Surrogate-model predictions

Within ML-HSE06, Sr on Ga's site next to interstitial H in wurtzite GaN [P63mc] (remark: shallow levels aren't counted) is found to have a ε(+1/0) referenced to the valence band edge of 0.21 eV.
Interstitial Sn [+2] in Al2O3 (corundum) was studied in estimated r2SCAN, where its energy barrier for diffusion (excluding formation) equals 2.59 eV.
A nearest-neighbor pair of interstitial C and substitutional Zr on the Si sublattice in 4H-SiC was studied in ML-HSE06 (remark: shallow levels aren't counted), where its transition level above valence band (-1/-2) equals 2.71 eV.
A complex of Sc substituting for Hf and a single N atom replacing O at nearest-neighbour separation in ferroelectric orthorhombic HfO2 was studied in surrogate HSE06, where its pair binding energy (N_O(+5) + Sc_Hf(-1) → N_O–Sc_Hf(+4)) equals 1.57 eV.